According to ML-r²SCAN+rVV10 shifted to the HSE06 gap, AlHgS3 (#162) has an Abbe number V_d of 8.3.
At the ML-DD-r²SCANH with spin-orbit coupling level, Rb2Ag2GeSe4 (#70) shows an energy by which the lowest direct gap exceeds the band gap with the DD-r2SCANH functional of 0.005 eV.
According to ML-DFT (r2SCAN), Ba3Sc3In8RhN (#123) has an ε″ (interband, 1.25 eV) of 28.6.
At the ML-DFT (r2SCAN) level, In3SeSNO (#31) shows a wavenumber ν̃ of the most intense IR line of 517 cm-1.
According to ML-hybrid DFT (HSE06), NaGaCl4 (I41/a) has a predicted smallest valence-to-conduction band separation at the same k-point of 5.78 eV.
At the ML-DFT (r2SCAN) level, Y4Se5Si2 (#10) shows a visible transmittance T_vis at a film thickness of 10 nm of 55.5 %.
At the ML-r²SCAN+U level, MnNiF5 (#15) shows an elastic stiffness constant C12 of 35 GPa.
At the ML-r²SCAN+rVV10 level, melt-quenched amorphous SiMgON (24.2 at.% Si, 16.2 at.% Mg, 49.5 at.% O and 10.1 at.% N) (remark: a learned potential made the glass) shows an average bond distance of 1.829 angstrom.
According to ML-DFT (r2SCAN), Na2Al2SnS6 (#1) (at 300 K) has a volumetric heat capacity at constant volume of 1.50 MJ/(m³ K).
At the ML-r²SCAN+U and HSE06 level, CaMnZr2O6 (R3) shows a max. energy harvesting FoM of 1.15 GPa.
At the ML-DFT (r2SCAN) level, CuGaSeS (#24) shows a predicted smallest valence-to-conduction band separation at the same k-point of 0.87 eV.
According to ML-DFT (r2SCAN), BaCa2La2Cu2PtO10 (#8) has an electron DOS effective mass of 7.0 m_0.